glassy Y0.77H0.23 (2.102 g/cc)
functional: ML-r2SCAN+rVV10
remark: a learned potential made the glass
E_form: -0.20 eV per atom

glassy MgLaOxNy (Mg:La = 60:40, O:N = 51:49)
functional: ML-r2SCAN+rVV10
remark: a learned potential made the glass
E_form: -2.04 eV per atom

glassy Al0.67Si0.24Sr0.09O1.575
functional: ML-r2SCAN+rVV10
remark: a learned potential made the glass
E_form: -3.18 eV per atom

glassy SiAlZrOxNy (Si:Al:Zr = 63:27:10, O:N = 94:6)
functional: ML-r2SCAN+rVV10
remark: a learned potential made the glass
E_form: -2.93 eV per atom

amorphous Hf58Mo42 oxide
functional: ML-r2SCAN+rVV10
remark: a learned potential made the glass
E_form: -3.05 eV per atom

glassy Co0.1C0.18N0.43H0.29 (1.605 g/cc)
functional: ML-r2SCAN+rVV10
remark: a learned potential made the glass
E_form: -0.17 eV per atom

amorphous Ge35Ga23Se42
functional: ML-r2SCAN+rVV10
remark: a learned potential made the glass
E_form: -0.26 eV per atom

amorphous Sn81La19 oxide
functional: ML-r2SCAN+rVV10
remark: a learned potential made the glass
E_form: -2.10 eV per atom

amorphous Ge80Pd20 oxynitride with 50% N
functional: ML-r2SCAN+rVV10
remark: a learned potential made the glass
E_form: -0.89 eV per atom

glassy N0.78Si0.22 (2.971 g/cc)
functional: ML-r2SCAN+rVV10
remark: a learned potential made the glass
E_form: -0.12 eV per atom

glassy SiMgLaOxNy (Si:Mg:La = 53:24:23, O:N = 95:5)
functional: ML-r2SCAN+rVV10
remark: a learned potential made the glass
E_form: -3.10 eV per atom

amorphous Zn40In39Si21 oxide
functional: ML-r2SCAN+rVV10
remark: a learned potential made the glass
E_form: -2.01 eV per atom

glassy Hf0.52Zr0.27Y0.13Ti0.08O1.935
functional: ML-r2SCAN+rVV10
remark: a learned potential made the glass
E_form: -3.71 eV per atom

glassy Ta0.85Ti0.08Ge0.07O2.425
functional: ML-r2SCAN+rVV10
remark: a learned potential made the glass
E_form: -2.96 eV per atom

glassy Ta0.28B0.54H0.18 (2.448 g/cc)
functional: ML-r2SCAN+rVV10
remark: a learned potential made the glass
E_form: -0.06 eV per atom

glassy W0.72Si0.28O2.72
functional: ML-r2SCAN+rVV10
remark: a learned potential made the glass
E_form: -2.38 eV per atom

glassy Al0.59Si0.23Hf0.18O1.705
functional: ML-r2SCAN+rVV10
remark: a learned potential made the glass
E_form: -3.24 eV per atom

glassy Bi0.55Ta0.32Al0.08Zr0.05O1.845
functional: ML-r2SCAN+rVV10
remark: a learned potential made the glass
E_form: -2.27 eV per atom

glassy Si0.94Hf0.06O2
functional: ML-r2SCAN+rVV10
remark: a learned potential made the glass
E_form: -3.01 eV per atom

amorphous S79Al12Ba9 oxynitride with 65% N
functional: ML-r2SCAN+rVV10
remark: a learned potential made the glass
E_form: -1.02 eV per atom

amorphous Ta38Ti42Ni20
functional: ML-r2SCAN
remark: a learned potential made the glass
E_form: 0.00 eV per atom

amorphous Fe45Si23La21Al11 oxide
functional: ML-r2SCAN+rVV10
remark: a learned potential made the glass
E_form: -2.88 eV per atom

glassy Sn0.33Sb0.07Te0.31Se0.29
functional: ML-r2SCAN+rVV10
remark: a learned potential made the glass
E_form: -0.17 eV per atom

amorphous Si47K42Mo11 oxide
functional: ML-r2SCAN+rVV10
remark: a learned potential made the glass
E_form: -2.70 eV per atom